ML estimates for real and hypothetical materials.

With ML-r2SCAN+rVV10, we obtain for CO₆Zr₂ (P1̄, no. 2) a formation energy per atom of -3.0 eV/atom.
Calculations on InO₆RbTi₂ (C2/c, no. 15) with ML-r²SCAN yield an estimated energy gap of 4.0 eV.
With ML-r²SCAN, we obtain for PdRh₂Ti (P4₂/mmc, no. 131) a bulk modulus B0 of 235 GPa.
Calculations on Al₂B₂O₇Rb₂ (P2₁/c, no. 14) with ML-r²SCAN yield a hole eff. mass of 18 m₀.
With ML-r²SCAN, we obtain for RuSr2H6 (R-3) a bulk modulus B0 of 48 GPa.
With ML-r²SCAN, we obtain for Ir₂La₁₃ (P1̄, no. 2) a rigidity modulus of 13 GPa.
With ML-r2SCAN+rVV10, we obtain for non-crystalline La₂O₃-HfO₂-Al₂O₃ (37 mol% La₂O₃ and 20.5 mol% Al₂O₃, balance HfO₂) (remark: a learned potential made the glass) an E of 102 GPa.
Calculations on ClHI₂Rb₄ (P2/m, no. 10) with ML-r2SCAN+rVV10 yield a hole eff. mass of 10 m₀.
With ML-r2SCAN+rVV10, we obtain for KErS₂(0001) grown on Cs₂SnCl₆(111) (remark: this method failed a lab check) a work of separation of 0.4 J/m2.
Calculations on ordered Rb₁.₅Li₀.₅CeS₃ (C2/m, no. 12) with ML-r2SCAN+rVV10 yield a hole eff. mass of 3 m₀.
Calculations on Ca migration by the interstitial mechanism in Ca2Sr2Bi2O (I4/mmm) (charge: 2, path: the easiest) with ML-HSE06 on a learned potential's paths yield a migration energy barrier of 0.9 eV.
Calculations on CuScSi₃ (I4mm, no. 107) with ML-r²SCAN yield a formation energy per atom of -0.3 eV/atom.